Surrogate-model predictions

compound & symmetry & case & functional & remark & result \\
\hline
zinc-blende AlAs & F-43m & single Cl atom replacing As in the first coordination shell of an extra C atom between lattice sites & estimated HSE06 & - & binding energy (positive if they attract) (Cl_As(0) + C_i(-1) → Cl_As–C_i(-1)) 1.96 eV \\
zinc-blende GaSb & - & Se on Sb's site next to a vacancy of Sb & surrogate HSE06 & - & reaction energy gain for Se_Sb(+1) + v_Sb(+1) → Se_Sb–v_Sb(+2) 0.04 eV \\
BeO & P63mc & mobile interstitial Mo in charge state +3, wurtzite & surrogate HSE06 & - & migration barrier 2.3 eV \\
monoclinic HfO2 & P21/c & complex of Si substituting for Hf and a Fe interstitial & ML-HSE06 & shallow levels aren't counted & position of the -1/-2 level above the VBM 5.03 eV \\
bulk 2H-WS2 & - & nearest-neighbor pair of Sr in place of one W atom and P on the W site & ML-predicted HSE06 & - & neutral-state association energy 1.09 eV \\
Cu2O & - & Cr_int, q = +3, cuprite & ML-estimated r2SCAN & - & energy barrier for diffusion (excluding formation) 0.82 eV \\
CdTe & - & +3 state of vacancy-assisted F on Te sites (with V_Te), zinc-blende & surrogate HSE06 & - & long-range migration barrier 1.1 eV \\
cubic In2O3 & - & fluorine at an oxygen site paired with a nitrogen atom at an interstitial site & ML-predicted HSE06 & - & binding energy (positive if they attract) (F_O(+1) + N_i(+1) → F_O–N_i(+2)) -0.27 eV \\
hafnon (HfSiO4) & - & Si_Hf substitutional defect immediately neighbouring S at a site normally held by O & ML-predicted HSE06 & - & binding energy of the neutral pair 1.61 eV \\
α-quartz SiO2 & - & calcium in place of one silicon atom next to substitutional magnesium on the silicon sublattice & ML-estimated HSE06 & - & binding energy evaluated at the conduction band's bottom -2.49 eV \\
alpha-Al2O3 & - & Li_Al-N_O complex & ML-HSE06 & - & defect-pair binding energy for Li_Al(0) + N_O(+3) → Li_Al–N_O(+3) 3.85 eV \\
ZnS & - & mobile interstitial Ru, q = +4, zinc-blende & ML-estimated r2SCAN & - & migration barrier 1.67 eV \\
In0.5Ga0.5As, with In and Ga in alternate (001) planes (the real alloy is mostly random) & - & Mo occupying one Ga site with N substituting for As as its nearest neighbour & ML-predicted HSE06 & - & energy gain upon Mo_Ga(+1) + N_As(0) → Mo_Ga–N_As(+1) 0.23 eV \\
bulk 2H-MoS2 & - & Ta replacing a Mo atom next to a Ni interstitial & surrogate HSE06 & - & defect-pair binding energy for Ta_Mo(-1) + Ni_i(+1) → Ta_Mo–Ni_i(0) 0.53 eV \\
MgO & Fm-3m & mobile interstitial Cd in the 0 charge state, rock-salt & ML-estimated r2SCAN & - & migration barrier 0.77 eV \\
rhombohedral LiTaO3 & - & +2 state of interstitially diffusing Pd & ML-predicted HSE06 & - & migration barrier 1.89 eV \\